Estimated by a model fitted to DFT

Q: What does surrogate HSE06 give for silicon at an oxygen site paired with a hafnium vacancy in monoclinic HfO2 (remark: shallow levels aren't counted)?
A: The ε(+2/0) − E_V is 2.84 eV.